Learned estimates of DFT results for real and hypothetical materials (not first-principles results).

| Formula | Symmetry | Case | Theory | Remark | Result |
|---|---|---|---|---|---|
| TaPd₂Te₂ homobilayer | - | - | ML-r2SCAN+rVV10 | this method failed a lab check | work of separation 0.374 J/m² |
| lanthanum vanadium oxide (LaV₂O₆) | Cm | - | ML-r2SCAN+U | - | mean electron effective mass 5.2 m_e |
| nickel indium oxide (Ni₂In₂O₅) | Pna2₁ | Ni–In antisite pair, charge: 0 | ML-r2SCAN | - | energy to exchange two nearby atoms 1.03 eV |
| hafnium titanium germanide (Hf₂Ti₃Ge₄) | P2₁/c | - | ML-r2SCAN+rVV10 | - | formation energy -0.87 eV/atom |
| silver gallium aluminum telluride (Ag₂GaAlTe₄) | C2 | - | ML-HSE06 | - | estimated band gap 1.54 eV |
| VPd3 on BAs(110) | - | - | ML-r2SCAN | - | interface energy 0.92 J/m² |
| germanium | P6₃/mmc | point defect Sb_{Ge} | ML-r2SCAN with HSE06 band edges | further charges may be stable | transition level above valence band (0/-1) 0.63 eV |
| film of K₂Se (110) [Fm3̄m] on GeSb₂Te₄ (0001) [R3̄m] | - | - | ML-r2SCAN+rVV10 | this method failed a lab check | work of separation 0.31 J/m² |